Estimated by a model fitted to DFT

estimated HSE run on h-boron nitride, B-Zr pair (BN–ZrB) finished: E_bind (isolated defects minus complex) for (B_{N}-Zr_{B})′ from B_{N}′ + Zr_{B}^× = 2.84 eV
surrogate HSE run on 4H-carborundum, S-S pair (SC–SSi) (remark: shallow levels aren't counted) finished: (+2/+4) CTL above the VBM = 0.35 eV
ML-estimated HSE run on cubic calcium difluoride, Mn-O pair (MnCa–OF) (remark: shallow levels aren't counted) finished: (+1/+2) CTL below the CBM = 7.76 eV
ML-estimated HSE run on C-type yttrium sesquioxide, Ga-K pair (GaO–KY) (remark: shallow levels aren't counted) finished: (−1/+1) CTL above the VBM = 3.35 eV
ML-HSE run on diamond (carbon), Ge-Li pair (Ge_{C}–Li_{i}) finished: E_bind (isolated defects minus complex) for (Ge_{C}-Li_{i})^• from Ge_{C}^× + Li_{i}^• = 0.27 eV
ML-HSE run on alpha-aluminum(III) oxide (space group No. 167), Fe-Sr pair (FeAl–SrAl) finished: E_bind (isolated defects minus complex) for (Fe_{Al}-Sr_{Al})^•• from Fe_{Al}^• + Sr_{Al}^• = 0.5 eV
estimated HSE run on diamond cubic Si (space group Fd-3m), interstitial Mn next to interstitial vanadium (V, which isn't a vacancy) finished: E_bind (isolated defects minus complex) for Fermi energy at mid-gap = 0.72 eV
surrogate HSE run on magnesium monoxide (MgO), Zr-Zr pair (ZrMg–ZrMg) (remark: shallow levels aren't counted) finished: (+2/+3) CTL above the VBM = 3.95 eV